Surrogate-model predictions

R-3m PdCoO2(0001) on Im-3m Cs(110) by estimated r²SCAN+rVV10 => work of separation W_sep 2.35 J/m2
orthorhombic CoB(210)/cubic ScAl3(110) stack by estimated r²SCAN+rVV10 => work of separation W_sep 3.17 J/m2
monoclinic As2Te3(001)/cubic MnSe(100) stack by estimated r²SCAN+rVV10 => work of separation W_sep 0.51 J/m2
cubic LuMg(100)/rhombohedral BaSnF6(01-12) stack by estimated r²SCAN+rVV10 (remark: this method failed a lab check: work of separation) => work of separation W_sep 3.94 J/m2
rhombohedral KPrO2(10-14)/rhombohedral RbSmO2(10-14) stack by estimated r²SCAN+rVV10 => work of separation W_sep 1.31 J/m2
cubic MgAu(100)/orthorhombic TaB(010) stack by estimated r²SCAN+rVV10 => work of separation W_sep 3.97 J/m2
monoclinic ZrTe3(10-1)/cubic FeS2(100) stack by estimated r²SCAN+rVV10 (remark: this method failed a lab check: work of separation) => work of separation W_sep 0.85 J/m2
cubic TmAu(110)/trigonal TiS2(0001) stack by estimated r²SCAN+rVV10 (remark: this method failed a lab check: work of separation) => work of separation W_sep 2.04 J/m2
hexagonal Sc5Ge3(10-10)/cubic ZrOS(110) stack by estimated r²SCAN+rVV10 (remark: this method failed a lab check: work of separation) => work of separation W_sep 2.31 J/m2
hexagonal Re(10-10)/hexagonal PtSb(10-10) stack by estimated r²SCAN+rVV10 => work of separation W_sep 2.68 J/m2
TiSi2(010) [Cmcm]/orthorhombic CaBr2(010) stack by estimated r²SCAN+rVV10 (remark: this method failed a lab check: work of separation) => work of separation W_sep 0.6 J/m2
cubic Mo(111)/cubic CuAu3(110) stack by estimated r²SCAN+rVV10 => work of separation W_sep 3.86 J/m2
orthorhombic Cu2SnTe3(121)/monoclinic Ta6S(001) stack by estimated r²SCAN+rVV10 => work of separation W_sep 3.26 J/m2
tetragonal Ti4O5(001)/cubic RuAl(110) stack by estimated r²SCAN+rVV10 => work of separation W_sep 3.35 J/m2
rhombohedral BiFeO3(11-20)/orthorhombic LaGaO3(001) stack by estimated r²SCAN+rVV10 => work of separation W_sep 2.88 J/m2
hexagonal AuSn(0001)/orthorhombic Nb3B4(001) stack by estimated r²SCAN+rVV10 => work of separation W_sep 3.15 J/m2